Estimates, from a fitted model

Columns: ML-estimated ε_0; ML-estimated room-temperature thermal conductivity [W/m·K]; ML-estimated formation energy [eV/atom]; ML-estimated melting point T_m [kelvins]; ML-estimated bandgap [eV]
CaW0.98Mo0.02O4 (I41/a) | 10.2 3.39 -2.78 1713 4.85
PtBr2 (platinum dibromide) | 6.1 3.78 -0.32 677 1.87
SmIO | 11.8 2.85 -2.99 1731 4.35
Sr5Ta2.89Nb1.11O15 | 33.7 1.46 -3.30 2039 4.14
Rb2LiAsF8 | 5.4 1.00 -2.81 698 7.16
BaLu2O9Ta2 (I4/mmm) | 30.2 1.48 -3.48 2195 4.27
NaBeAg6AsS7 | 11.8 0.265 -0.37 975 1.65
Co3Na4Si3S4O15 | 6.7 2.59 -1.98 1143 3.67
PbPdO3 | 16.3 5.6 -0.79 1251 1.12
CeV2H2O6 | 17.9 2.25 -2.51 1419 1.59
CuSiN2 | 10.8 16.4 -0.51 1566 2.44
Se0.15S0.85 | 6.2 1.64 -0.02 366 2.41
CuSrGe4S10 | 10.8 0.96 -0.73 1036 2.20
GdTeTaO6 | 20.8 1.71 -2.70 1707 3.98
Ca2Fe5BrO9 | 15.7 4.69 -2.07 1664 1.72
WSmSr2O6 | 21.1 1.92 -3.07 2329 1.47